Estimated by a model fitted to DFT

surrogate r²SCAN+rVV10 gives Nb3B4(001) (Immm)/BN(110) (F-43m) (remark: this method failed a lab check: work of separation) an interfacial work of separation of 2.5 J/m2. surrogate r²SCAN+rVV10 predicts that P-6m2 WC(10-10) on Cmcm YGe(111) has an interfacial work of separation of 2.9 J/m2. surrogate r²SCAN+rVV10 gives Fm-3m Na2S(111) on F-43m AlAs(111)A an interfacial work of separation of 0.6 J/m2. surrogate r²SCAN+rVV10 predicts that TiTe2(0001) (P-3m1)/CoGe2(111) (Cmce) has an interfacial work of separation of 0.6 J/m2. surrogate r²SCAN+rVV10 predicts that C2/m Ni3Sn4(100) on Fm-3m SrS(100) (remark: this method failed a lab check: work of separation) has an interfacial work of separation of 1.3 J/m2. surrogate r²SCAN+rVV10 predicts that Fm-3m TaC(100) on P6/mmm LaCu2(10-11) has an interfacial work of separation of 2.1 J/m2. surrogate r²SCAN+rVV10 predicts that Fe3Al(110) (Fm-3m)/Cu3TaSe4(110) (P-43m) (remark: this method failed a lab check: work of separation) has an interfacial work of separation of 1.4 J/m2. surrogate r²SCAN+rVV10 predicts that Pb(001) on Si-terminated CoSi(111) (FeSi type) (remark: this method has passed no lab check, and failed one on pairs that react) has an interfacial work of separation of 1.9 J/m2. surrogate r²SCAN+rVV10 gives TiSi2(111) (Fddd)/AuZn(110) (Pm-3m) an interfacial work of separation of 1.9 J/m2. surrogate r²SCAN+rVV10 gives Nd(0001) (P63/mmc)/MoSi2(001) (I4/mmm) an interfacial work of separation of 3.4 J/m2. surrogate r²SCAN+rVV10 predicts that LaPd3(100) (Pm-3m)/As2Se3(010) (P21/c) (remark: this method failed a lab check: work of separation) has an interfacial work of separation of 1.6 J/m2. surrogate r²SCAN+rVV10 gives Cu2GeTe3(010) (Imm2)/Rb2HgO2(001) (I4/mmm) (remark: this method failed a lab check: work of separation) an interfacial work of separation of 0.2 J/m2. surrogate r²SCAN+rVV10 gives SiGe(110) (F-43m)/CaTiO3(100) (Pnma) an interfacial work of separation of 1.8 J/m2. surrogate r²SCAN+rVV10 predicts that NbIr3(110) (Pm-3m)/Nb(110) (Im-3m) has an interfacial work of separation of 5.7 J/m2. surrogate r²SCAN+rVV10 gives Ti3InN(100) (Pm-3m)/Ni3Se2(10-11) (R32) an interfacial work of separation of 3 J/m2. surrogate r²SCAN+rVV10 predicts that P-6m2 WN(10-10) on Pnnm RuAs2(010) (remark: this method failed a lab check: work of separation) has an interfacial work of separation of 1.1 J/m2. surrogate r²SCAN+rVV10 predicts that NbO(100) (Pm-3m)/Zr2Ni(101) (I4/mcm) has an interfacial work of separation of 3.3 J/m2. surrogate r²SCAN+rVV10 predicts that Ca(001) on MgSiN2(100) (β-NaFeO2 type) (remark: this method failed its lab check) has an interfacial work of separation of 1.8 J/m2. surrogate r²SCAN+rVV10 gives AcH2(111) (Fm-3m)/Nb3Te4(10-10) (P63/m) an interfacial work of separation of 1.3 J/m2. surrogate r²SCAN+rVV10 gives Pm-3m ScRh3(100) on P-6m2 TaN(10-10) an interfacial work of separation of 3.1 J/m2. surrogate r²SCAN+rVV10 predicts that PdSb2(110) (Pa-3)/Ti5Si3(10-10) (P63/mcm) has an interfacial work of separation of 3.2 J/m2. surrogate r²SCAN+rVV10 predicts that KI(100) (Fm-3m)/La2Sn2O7(100) (Fd-3m) has an interfacial work of separation of 0.4 J/m2. surrogate r²SCAN+rVV10 predicts that Ama2 Sr2GeSe4(100) on P-3m1 La2O2S(01-11) has an interfacial work of separation of 0.5 J/m2. surrogate r²SCAN+rVV10 gives TiC(100) (Fm-3m)/TiRu(111) (Pm-3m) an interfacial work of separation of 3.5 J/m2.